Machine-learning estimates, not calculations

polar orthorhombic HfO2, nearest-neighbor pair of a Be interstitial and Be on the Hf site by ML-estimated HSE06 (remark: shallow levels aren't counted) -> ε(+2/0) − E_V 0.93 eV
β-Ga2O3, B in interstitial configuration [+1] by estimated HSE06 -> activation energy for migration 1.22 eV
anatase TiO2 (space group I41/amd), first-neighbour pair formed by substitutional Ca on the Ti site and the Zn_Ti substitutional defect by estimated HSE06 -> pair binding energy (Ca_Ti(0) + Zn_Ti(-2) → Ca_Ti–Zn_Ti(-2)) 0.63 eV
bulk 2H-MoS2, In on Mo's site next to W on Mo's site by estimated HSE06 -> binding energy of the neutral pair -0.08 eV